A fitted model's guesses (not simulated directly):

I4/mcm Ta2B(001) covered by I4/mmm In(110), coincidence cell 2 was studied in ML-r2SCAN+rVV10, where its junction contact potential equals -0.95 eV.
P6_3/mmc Ti2InN(0001) covered by R-3 Mo3Te4(01-12) was studied in ML-r2SCAN+rVV10, where its junction contact potential equals 0.38 eV.